{"formula": "cubic YAu₃Sc₄O₁₂", "sg": "Im3̄, #204", "xc": "ML-r2SCAN", "phonon contribution to the Helmholtz free energy (T = 200 K) [meV/atom]": 54.8}
{"formula": "tetragonal SrV₂CdO₇", "sg": "P4₂/m, #84", "xc": "ML-r²SCAN+U", "phonon contribution to the Helmholtz free energy (T = 200 K) [meV/atom]": 53.0}
{"formula": "LaMg2", "sg": "P63/mmc", "xc": "ML-r2SCAN", "phonon contribution to the Helmholtz free energy (T = 200 K) [meV/atom]": -4.0}
{"formula": "monoclinic Tb₃ONTe₂", "sg": "C2/m, #12", "xc": "ML-r2SCAN", "phonon contribution to the Helmholtz free energy (T = 200 K) [meV/atom]": 12.6}
{"formula": "monoclinic Sr₂Sc₇In₃F₂₈", "sg": "C2/c, #15", "xc": "ML-r2SCAN", "phonon contribution to the Helmholtz free energy (T = 200 K) [meV/atom]": 28.9}
{"formula": "NiLu4O7", "sg": "Cmcm", "xc": "ML-r²SCAN+U", "phonon contribution to the Helmholtz free energy (T = 200 K) [meV/atom]": 44.0}
{"formula": "cubic AgY₅Se₈", "sg": "F4̄3m, #216", "xc": "ML-r²SCAN+rVV10", "phonon contribution to the Helmholtz free energy (T = 200 K) [meV/atom]": -6.5}
{"formula": "Ga4Ge4Sb3As9", "sg": "R-3", "xc": "ML-r²SCAN+rVV10", "phonon contribution to the Helmholtz free energy (T = 200 K) [meV/atom]": 4.4}
{"formula": "FrV2AgF2", "sg": "R3m", "xc": "ML-r2SCAN", "phonon contribution to the Helmholtz free energy (T = 200 K) [meV/atom]": 5.4}
{"formula": "tetragonal Hg₄Te₃Se", "sg": "P4̄2m, #111", "xc": "ML-r²SCAN+rVV10", "phonon contribution to the Helmholtz free energy (T = 200 K) [meV/atom]": -38.1}
{"formula": "tetragonal Ag₂GaDyS₄", "sg": "I4̄, #82", "xc": "ML-r2SCAN", "phonon contribution to the Helmholtz free energy (T = 200 K) [meV/atom]": 1.1}
{"formula": "ZrTi2Au9", "sg": "R-3m", "xc": "ML-r2SCAN", "phonon contribution to the Helmholtz free energy (T = 200 K) [meV/atom]": -18.9}